Learned estimates of DFT results for possibly hypothetical materials (not simulated directly).

We ran ML-HSE06 on a (101) slab of Th2PtO6 (space group #136) (from the bulk band edges) and found that its ionisation energy is 6.11 eV.
We ran ML-r2SCAN+U on a (111) slab of Sr2MoMgO6 (space group #225) (from the bulk band edges) and found that its ionisation energy is 4.33 eV.
When the (114) surface of AgIn3As2Se2 (space group P-4m2) (from the bulk band edges) is calculated with ML-r2SCAN+rVV10, the ionisation energy is 5.18 eV.
We ran ML-r²SCAN on a (110) slab of Cs3(SeO4)F (space group #140) (from the bulk band edges) and found that its ionisation energy is 5.50 eV.
When a (001) slab of Ca3Zr2O7 (space group #139) (from the bulk band edges) is calculated with ML-HSE06, the ionisation energy is 5.65 eV.
We ran ML-r²SCAN on a (10-14) slab of Cs3Bi2V3O12 (space group #161) (from the bulk band edges) and found that its ionisation energy is 5.93 eV.
We ran ML-r²SCAN on a (100) slab of BaAgF4 (space group #140) (from the bulk band edges) and found that its ionisation energy is 7.05 eV.
When the (110) surface of MoB2O6 (space group Pbcm) (from the bulk band edges) is calculated with ML-r2SCAN+U, the ionisation energy is 8.45 eV.